All results below come from a machine-learned surrogate that estimates what the named method would give; none is a calculation or measurement. Some random noise has been added.

Property: total neutral-cluster binding energy; system: a vacant site bordered by two Be and two Sb in substitutional positions in α-germanium; ML-predicted HSE06 value: 4.85 eV.
Note that the ML-predicted HSE06 binding energy of the added interstitial for the vacancy-dopant cluster Ge4V in diamond cubic Si (Fd-3m) after capturing interstitial fluorine (remark: all defects neutral) is about 2.16 eV.
ML-predicted HSE06 predicts the cumulative binding energy for a complex of one vacancy and one As and three Be on adjoining lattice sites in diamond-cubic Ge (Fd-3m) (remark: all defects neutral) to be 3.3 eV.
Applied to the nickel-fluorine pair (Niᵢ–F_Si) in zinc-blende SiGe (an ordered alloy), ML-predicted HSE06 gives the association energy for neutral defects (> 0 is attractive) as 2.0 eV.
System: a single S3V defect in diamond-cubic Ge after capturing ruthenium at an interstitial site (remark: all defects neutral); functional: ML-predicted HSE06; interstitial trapping energy: 2.5 eV.
When Cu on Si's site next to W on Ge's site in zinc-blende SiGe (F-43m, an ordered alloy) is treated with ML-predicted HSE06, the complex binding energy (positive means attraction) for neutral pair from neutral constituents is 0.8 eV.
Entry for lithium at an interstitial site attached to a vacant site bordered by one Be in substitutional positions in Si-I: ML-predicted HSE06 incremental binding energy (separate cluster and interstitial minus the combined complex, all neutral) = 1.87 eV.
The total binding energy (fully separated minus clustered, neutral charge states throughout) for a monovacancy with three B substituted in its first shell in germanium, according to ML-predicted HSE06, is 0.1 eV.
